Ba2Nb2Cu2O9 (space group Pna21) by ML-r²SCANh → electronic permittivity 4.72
HfN(100)/KInTe₂(100) interface by ML-r²SCAN+rVV10 with HSE06 band edges (remark: this method failed a lab check) → electron barrier 0.09 eV
tetragonal BaO₂ (space group I4/mmm, no. 139), (116) face, from the bulk band edges by ML-r²SCAN → ionization energy 3.88 eV
ZrSiS contact to monolayer PtS₂ by ML-r²SCAN+rVV10 → unrelaxed work of separation 0.28 J/m²
orthorhombic Mg₃Pt₂Au (space group Cmmm, no. 65) by ML-r²SCAN → shear modulus 48.6 GPa
BaLuAuSe3 (space group Cmcm) by ML-HSE06 → predicted band gap 1.96 eV
rhombohedral Cs₆Si₄₃H₆ (space group R32, no. 155), (101̄1) face, from the bulk band edges by ML-r²SCAN → ionization energy 3.99 eV
Al4SiSb (space group C2/c) by ML-r²SCAN → plasma frequency 6.26 eV
ZnCu2SnS4 (space group I-4) by ML-r²SCAN → predicted band gap 0.45 eV
orthorhombic PbO (space group Cmcm, no. 63), V(O), in the growth that favours it most by ML-r²SCAN+rVV10 with HSE06 band edges (remark: further charges may be stable) → formation energy with Fermi level in mid gap 0.36 eV
MnTiO4 (space group P21/c), (001) surface, from the bulk band edges by ML-r²SCAN+U → ionization energy 7.38 eV
CuRuRhPt (space group R3m) by ML-HSE06 → predicted band gap 0.00 eV
monoclinic GeNbO₄ (space group P2₁/c, no. 14) by ML-r²SCAN, quasi-harmonic to first order → mean linear thermal expansion at 300 K by r2SCAN 4.5 10⁻⁶/K
a-SiO₂/a-HfO₂ heterostructure with a ternary oxide interlayer of 50 cation% Mo and 50 cation% Pm by ML-r²SCAN (remark: a learned potential made the glass; this method failed a lab check; the HfO2 is largely crystalline) → threshold shift -0.354 V
orthorhombic La₃Cu₄Zn₄ (space group Immm, no. 71), (114) face by ML-r²SCAN → adsorption energy of F by r2SCAN -2.59 eV
TaON(100)/Si₃Ge(210) [diamond structure (310)] heterojunction by ML-r²SCAN+rVV10 with HSE06 band edges → valence offset (film less substrate) -2.58 eV
rhombohedral MnCo₂Zn₄ (space group R3̄m, no. 166), (0001) face by an ML model of the study of adsorption in HSE06 (starting from r²SCAN's structures) → adsorption energy of CO by HSE06 -0.89 eV
monoclinic ordered Ga₀.₇₅Al₀.₂₅Fe₂ (space group C2, no. 5) by ML-r²SCAN → plasma frequency 4.06 eV
hexagonal Y₃Mg₃Ir₂Pd (space group P6̄2m, no. 189) by ML-r²SCAN → plasma frequency 3.27 eV
Li₂CeP₂(0001)/hexagonal CdSe(101̄0) by ML-r²SCAN+rVV10 (remark: this method failed a lab check) → work of separation 0.65 J/m²
monoclinic GdMoO₄F (space group P2₁/c, no. 14), at 300 K by ML-r²SCAN → isotopically pure lattice thermal conductivity 1.99 W/(m K)
Cr7SiGe2Ir (space group P4/mmm) by ML-r²SCAN → phonon-limited resistivity at 300 K 58 μΩ cm
amorphous Sb88Pb12 oxide by ML-r²SCAN+rVV10 (remark: a learned potential made the glass) → density 6.07 g/cm³
indium-silicon-sulfur glass (23 at.% In, 39 at.% Si and 38 at.% S) by ML-r²SCAN+rVV10 (remark: a learned potential made the glass) → density 3.50 g/cm³